Machine-learning estimates, not calculations

| compound | theory | remark | W_sep [J/m^2] |
|---|---|---|---|
| Im-3m W(100) on Fm-3m ErSb(100) | ML-r2SCAN+rVV10 | - | 3.47 |
| perovskite Ti₃AlC (100)/tetragonal TiGa₃ (001) | ML-r2SCAN+rVV10 | - | 3.38 |
| tetragonal ZrAl₃ (001)/hexagonal Ru (10-11) | ML-r2SCAN+rVV10 | - | 4.98 |
| rhombohedral NaLuS₂ (10-14)/rhombohedral NaInS₂ (10-14) | ML-r2SCAN+rVV10 | - | 1.12 |
| cubic CoSi₂ (110)/tetragonal CuAlS₂ (103) | ML-r2SCAN+rVV10 | this method failed a lab check: work of separation | 1.6 |
| P6/mmm LaGa2(10-11) on R-3m Bi(0001) | ML-r2SCAN+rVV10 | - | 0.89 |
| β-SiB₃ (010)/cubic PbS (110) | ML-r2SCAN+rVV10 | - | 2.21 |
| P42/mnm TiO2(110) on Fm-3m GeTe(111) | ML-r2SCAN+rVV10 | - | 0.44 |
| fcc Ag (110)/orthorhombic Fe₃Al₂Si₄ (021) | ML-r2SCAN+rVV10 | - | 2.11 |
| interface between Sr (111) and TiSi (001) (FeB type) | ML-r2SCAN+rVV10 | this method has passed no lab check, and failed one on pairs that react | 1.52 |
| orthorhombic Pd₃B (001)/cubic LaSn₃ (110) | ML-r2SCAN+rVV10 | - | 2.24 |
| orthorhombic Nb₃B₄ (001)/orthorhombic RuB₂ (110) | ML-r2SCAN+rVV10 | - | 4.59 |
| tetragonal Sn (101)/orthorhombic InI (001) | ML-r2SCAN+rVV10 | this method failed a lab check: work of separation | 0.45 |
| α-Pa (101)/hexagonal NiSb (10-10) | ML-r2SCAN+rVV10 | - | 2.98 |
| cubic NiMnSb (110)/cubic Na₂Se (111) | ML-r2SCAN+rVV10 | this method failed a lab check: work of separation | 0.53 |
| Pnma Pt2Ge3(100) on Fm-3m Co2FeAl(111) | ML-r2SCAN+rVV10 | - | 3.81 |
| cubic Rb₂SnCl₆ (111)/rhombohedral RbDyO₂ (0001) | ML-r2SCAN+rVV10 | - | 0.31 |
| hexagonal Pt₂Si₃ (10-10)/tetragonal TiAl (110) | ML-r2SCAN+rVV10 | - | 2.89 |
| hexagonal Pr (0001)/hexagonal ScB₂ (0001) | ML-r2SCAN+rVV10 | - | 4.13 |
| hexagonal ZrNi₃ (10-10)/cubic VH₂ (111) | ML-r2SCAN+rVV10 | - | 3.35 |
| fcc Cu (111)/cubic Mo₃Ge (100) | ML-r2SCAN+rVV10 | - | 3.28 |
| cubic LaNi₂ (110)/cubic LiZn (100) | ML-r2SCAN+rVV10 | - | 2.01 |
| perovskite CaSnO₃ (001)/cubic CdTe (110) | ML-r2SCAN+rVV10 | - | 0.56 |
| Pm-3m Sc3InN(100) on Fm-3m MnO(100) | ML-r2SCAN+rVV10 | this method failed a lab check: work of separation | 2.81 |